Approximate values: calculated results with some random noise added.

The table lists the approximate r2SCAN migration barrier (along [0 0 1]) for vanadium diffusing interstitially in rutile germanium dioxide (+2 charge state, unpaired electrons: 3) as 1.7 eV.
The approximate r2SCAN prediction for the metastable transition level above valence band (-1/-2) of the complex formed by Sc on the Hf site and Sc on the Hf site in ferroelectric orthorhombic hafnium oxide is 0.30 eV.
Estimated segregation energy from the bulk for the sulfur impurity occupying silicon site 8 in plane 4, surrounded by 4 Si, at an amorphous Ti₀.₅₀Si₀.₅₀ contact on silicon (wide sample 7) (approximate HSE06 + SOC): about -0.8 eV.
Within the approximate HSE06 approximation, the migration barrier (in all three dimensions) for Fe diffusing interstitially in 3C-silicon carbide (neutral, unpaired electrons: 2) takes the value 2.7 eV.
Question: For Ti diffusing interstitially in β-gallium oxide (+2 charge state) (remark: In r2SCAN a form with the displaced host atom further from the guest, or the host further rearranged, lies up to 0.2 eV below the lowest compact form; In r2SCAN, at the highest saddle, a mostly filled level lies 0.21 eV above the host's conduction edge, so with that method's gap the defect may not hold this charge there; The program warned of excitonic_instability at the lowest form or on the highest hop, so an electronic state may not be the lowest; At the highest saddle the closed shell isn't the lowest electronic state), what is the migration barrier (along [0 0 1]) in approximate HSE06? Answer: 1.40 eV.
For the complex formed by Re on the W site and Cl on the Se site in 2H-tungsten diselenide (P6₃/mmc) (remark: the donor level of Re_W is probably too deep), we find the approximate HSE06 binding energy (positive if they attract) (Fermi level at the conduction band's bottom) to be about 0.53 eV.
The hole barrier from the lower sheet into the upper that approximate r2SCAN+rVV10 with HSE06 band edges assigns to HfSSe on WS2 (remark: this method failed a lab check: barrier for holes) is -0.11 eV.
The short answer is that the approximate r2SCAN+rVV10 with HSE06 band edges electron barrier from the lower sheet into the upper for a WSTe/WS₂ van der Waals heterostructure is 0.22 eV.
